Estimates, from a fitted model

# ML-estimated formation enthalpy [eV atom⁻¹]; ML-estimated bulk modulus [GPa]; ML-estimated modulus of elasticity [gigapascals]; ML-estimated linear thermal expansivity [10⁻⁶/K]; ML-estimated temperature of fusion [K]
LaFe5, 0.00, 93, 118, 11, 1500
MgMoSe4, -0.69, 32.0, 38.3, 13, 1100
Ag3LiSe2, -0.44, 50, 39.3, 23, 1100
TiGe12, -0.06, 81, 118, 12, 840
IBr3, -0.16, 8.6, 13.9, 43, 340
FeBN2, -0.51, 214, 260, 6.1, 1700
Rb2YNaCl6, -2.45, 19.8, 26.6, 32, 1000
NaAgWO4, -1.78, 60, 47.1, 17, 940
CuF5, -0.93, 15.9, 28.0, 27, 320
monoclinic Sc3Te4 (C2/m), -1.41, 46.3, 75, 14, 1700
KTbO2, -3.04, 85, 132, 13, 2200
Ti4SnC3, -0.89, 184, 299, 9, 2500
MgNb, 0.06, 83, 108, 11, 1500
CaFe2O6Ti, -2.55, 172, 218, 10, 1800
GaLa4Ga3, -0.66, 54, 79, 13, 1400
YRh3Al9, -0.73, 128, 205, 11, 1700
Zr0.6Ho0.4Se0.9, -1.64, 96, 131, 11, 2100
HfBe5, -0.24, 135, 263, 9, 2000
Pd3C, 0.04, 177, 127, 11, 1400
YBrO, -3.31, 42.9, 66, 17, 1700
BeBi3I2Cl9, -1.01, 16.3, 18.5, 26, 550
Gd6S, -0.62, 46.1, 64, 13, 1500
Li6Co2O5, -1.84, 79, 116, 19, 1400
Fe0.18V1.82O3, -2.51, 195, 200, 11, 1900